Estimates from a network trained on simulations (not simulated directly)

ML-r2SCAN predicts that Zr₁₀Al₄V₅Si₆ [P2₁/c] has a bare conduction-electron plasma energy E_p of 1.70 eV.